crystal & functional & remark & conduction-band offset (second layer minus the first layer) [eV] \\
\hline
Ca0.5Pb0.5HfO3/PbSnO3 on KTa0.25Nb0.75O3(001) & an ML model of a dielectric-dependent hybrid+SOC & this method failed a lab check & -1.78 \\
β-AlGaO₃–β-Al₀.₇₅In₀.₅Ga₀.₇₅O₃ heterointerface, pseudomorphic on β-Ga₂O₃(010) & an ML model of a dielectric-dependent hybrid+SOC & this method failed a lab check & -1.14 \\
CaSnO3/Ba0.5Pb0.5TiO3 on K0.5Ag0.5NbO3(001) & an ML model of a dielectric-dependent hybrid+SOC & this method failed a lab check & -0.68 \\
KSbO3/Ba0.5Pb0.5TiO3 on CaTi0.75Ge0.25O3(001) & an ML model of a dielectric-dependent hybrid+SOC & this method failed a lab check & 2.07 \\
Ba0.5Pb0.5SnO3/AgTaO3 on KTaO3(001) & an ML model of a dielectric-dependent hybrid+SOC & this method failed a lab check & 0.39 \\
PbSnO₃–BaZr₀.₂₅Ti₀.₇₅O₃ heterointerface, pseudomorphic on CaTiO₃(001) & an ML model of a dielectric-dependent hybrid+SOC & this method failed a lab check & -0.33 \\
PbZr₀.₂₅Ti₀.₇₅O₃–NaSbO₃ heterointerface, pseudomorphic on SrHfO₃(001) & an ML model of a dielectric-dependent hybrid+SOC & this method failed a lab check & -1.36 \\
Sr0.5Pb0.5Zr0.25Ti0.75O3/LaInO3 on Ba0.5Pb0.5Sn0.5Ti0.5O3(001) & an ML model of a dielectric-dependent hybrid+SOC & this method failed a lab check & 1.50 \\
La₀.₅Y₀.₅Al₀.₂₅Sc₀.₇₅O₃–BiAl₀.₂₅Sc₀.₇₅O₃ heterointerface, pseudomorphic on Ba₀.₅Pb₀.₅SnO₃(001) & an ML model of a dielectric-dependent hybrid+SOC & this method failed a lab check & -1.99 \\
KTaO₃–Y₀.₅Bi₀.₅Sc₀.₂₅Lu₀.₇₅O₃ heterointerface, pseudomorphic on SrSnO₃(001) & an ML model of a dielectric-dependent hybrid+SOC & this method failed a lab check & 1.50 \\
SrHfO₃–SrSnO₃ heterointerface, pseudomorphic on LaScO₃(001) & an ML model of a dielectric-dependent hybrid+SOC & this method failed a lab check & -2.30 \\
KSbO₃–Ba₀.₅Sr₀.₅ZrO₃ heterointerface, pseudomorphic on LaGaO₃(001) & an ML model of a dielectric-dependent hybrid+SOC & this method failed a lab check & 3.95 \\
NaSbO₃–SrZr₀.₇₅Ti₀.₂₅O₃ heterointerface, pseudomorphic on Ba₀.₅Pb₀.₅TiO₃(001) & an ML model of a dielectric-dependent hybrid+SOC & this method failed a lab check & 2.29 \\
β-Al0.5In0.5GaO3/β-Ga2O3 on β-Al0.25In0.25Ga1.5O3(001) & an ML model of a dielectric-dependent hybrid+SOC & this method failed a lab check & -0.03 \\
La₀.₅Bi₀.₅Ga₀.₅Sc₀.₅O₃–PbTiO₃ heterointerface, pseudomorphic on PbSnO₃(001) & an ML model of a dielectric-dependent hybrid+SOC & this method failed a lab check & -1.09 \\
Ca0.5Pb0.5SnO3/NaSbO3 on BaHf0.75Ti0.25O3(001) & an ML model of a dielectric-dependent hybrid+SOC & this method failed a lab check & -1.73 \\